# Neural-network predictions for materials that may not exist

KMnRhCl6 (space group P-31c) was studied in ML-r2SCAN+rVV10, where its hole effective mass mh* in the (001) plane equals 12.5 mₑ. Within ML-r²SCAN, Sc2TeO6 (scandium tellurate) (space group P321) is found to have a hole effective mass mh* in the (001) plane of 11.8 mₑ. RaCo2As2O8 (space group R-3) was studied in ML-r2SCAN+U, where its hole effective mass mh* in the (001) plane equals 5.6 mₑ. K3NdTa2O8 (space group P-3m1) was studied in ML-r²SCAN, where its hole effective mass mh* in the (001) plane equals 5.5 mₑ. PdK2P2S6 (space group R3m) was studied in ML-r2SCAN+rVV10, where its hole effective mass mh* in the (001) plane equals 1.93 mₑ. Within ML-r²SCAN, Ag2CeP2 (space group P-3m1) is found to have a hole effective mass mh* in the (001) plane of 0.66 mₑ. InGeSe3 (space group P-31m) was studied in ML-r2SCAN+rVV10, where its hole effective mass mh* in the (001) plane equals 1.61 mₑ. GaCuAsS4 (space group I-4) was studied in ML-r²SCAN, where its hole effective mass mh* in the (001) plane equals 2.04 mₑ. Ni2FeF6 (space group R3) was studied in ML-r2SCAN+U, where its hole effective mass mh* in the (001) plane equals 44 mₑ. Within ML-r²SCAN, Ga4BeAs4S (space group R3m) is found to have a hole effective mass mh* in the (001) plane of 0.287 mₑ. FeBI (space group I4/mmm) was studied in ML-r²SCAN, where its hole effective mass mh* in the (001) plane equals 1.54 mₑ. Within ML-r²SCAN, V5CdK4O15I (space group P4) is found to have a hole effective mass mh* in the (001) plane of 7.3 mₑ. Ag3Sc3RhO8 (space group R-3m) was studied in ML-r²SCAN, where its hole effective mass mh* in the (001) plane equals 2.03 mₑ. Within ML-r²SCAN, BiLiS2 (space group R-3m) is found to have a hole effective mass mh* in the (001) plane of 0.87 mₑ. Tc2Ba3S7 (space group I4/mmm) was studied in ML-r²SCAN, where its hole effective mass mh* in the (001) plane equals 0.92 mₑ. VBaSbO6 (space group P-31c) was studied in ML-r²SCAN, where its hole effective mass mh* in the (001) plane equals 3.05 mₑ. Within ML-r²SCAN, AlAcZnO4 (space group I4mm) is found to have a hole effective mass mh* in the (001) plane of 0.95 mₑ. Fr2TcIBr5 (space group I4mm) was studied in ML-r2SCAN+rVV10, where its hole effective mass mh* in the (001) plane equals 1.93 mₑ. Cs2NaTl2Br9 (space group P-3m1) was studied in ML-r2SCAN+rVV10, where its hole effective mass mh* in the (001) plane equals 2.07 mₑ. Within ML-r²SCAN, Sn2RhRuNb2 (space group I-42d) is found to have a hole effective mass mh* in the (001) plane of 1.03 mₑ. Within ML-r2SCAN+U, CoNiDy2O6 (space group R-3) is found to have a hole effective mass mh* in the (001) plane of 0.78 mₑ. AlBa3N3 (space group P63/m) was studied in ML-r²SCAN, where its hole effective mass mh* in the (001) plane equals 2.78 mₑ. CoTlCaBr6 (space group P312) was studied in ML-r2SCAN+U+rVV10, where its hole effective mass mh* in the (001) plane equals 1.39 mₑ. MgLa2ZrO6 (space group R-3) was studied in ML-r²SCAN, where its hole effective mass mh* in the (001) plane equals 2.41 mₑ.